ML estimates for real and hypothetical materials (not first-principles results).

When amorphous Si51P26K23 oxide is calculated with ML-r2SCAN+rVV10 (remark: a learned potential made the glass), the elastic modulus (E) is 37.6 GPa.

We ran ML-r2SCAN+rVV10 on amorphous Si7H3 (density 1.704 g/cm³) (remark: a learned potential made the glass) and found that its elastic modulus (E) is 49.2 GPa.

We ran ML-r2SCAN+rVV10 on amorphous Nb0.79Hf0.21O2.4 (remark: a learned potential made the glass) and found that its elastic modulus (E) is 77 GPa.

We ran ML-r2SCAN+rVV10 on amorphous Y0.55Pb0.45O1.28 (remark: a learned potential made the glass) and found that its elastic modulus (E) is 56 GPa.

We ran ML-r2SCAN+rVV10 on amorphous Hf0.8Zr0.15Si0.05Ox (remark: a learned potential made the glass) and found that its elastic modulus (E) is 146 GPa.

We ran ML-DFT-r2SCAN on amorphous Ni73Zr22Si5 (remark: a learned potential made the glass; the modulus is about 15% above a fully relaxed glass's) and found that its elastic modulus (E) is 119 GPa.

We ran ML-r2SCAN+rVV10 on amorphous Y0.35Hf0.26La0.24Ti0.15O1.7 (remark: a learned potential made the glass) and found that its elastic modulus (E) is 111 GPa.

We ran ML-r2SCAN+rVV10 on amorphous Zn0.81Sn0.1Mg0.09O1.1 (remark: a learned potential made the glass) and found that its elastic modulus (E) is 100 GPa.

We ran ML-r2SCAN+rVV10 on amorphous aluminum scandium oxynitride (Sc/(Al+Sc) = 0.15, N/(N+O) = 0.18) (remark: a learned potential made the glass) and found that its elastic modulus (E) is 164 GPa.

When amorphous In49Al22Sn16Hf13 oxide is calculated with ML-r2SCAN+rVV10 (remark: a learned potential made the glass), the elastic modulus (E) is 123 GPa.

When amorphous In38Sn28Ga18Sr16 oxide is calculated with ML-r2SCAN+rVV10 (remark: a learned potential made the glass), the elastic modulus (E) is 101 GPa.

When amorphous Zr0.67La0.26Bi0.07O1.84 is calculated with ML-r2SCAN+rVV10 (remark: a learned potential made the glass), the elastic modulus (E) is 112 GPa.

When amorphous Ge0.38Sb0.36S0.26 is calculated with ML-r2SCAN+rVV10 (remark: a learned potential made the glass), the elastic modulus (E) is 39.7 GPa.

When amorphous silicon boron oxynitride (B/(Si+B) = 0.24, N/(N+O) = 0.31) is calculated with ML-r2SCAN+rVV10 (remark: a learned potential made the glass), the elastic modulus (E) is 97 GPa.

We ran ML-r2SCAN+rVV10 on amorphous Al64La36 oxynitride with 11% N (remark: a learned potential made the glass) and found that its elastic modulus (E) is 107 GPa.

When amorphous lanthanum silicon oxynitride (Si/(La+Si) = 0.28, N/(N+O) = 0.5) is calculated with ML-r2SCAN+rVV10 (remark: a learned potential made the glass), the elastic modulus (E) is 85 GPa.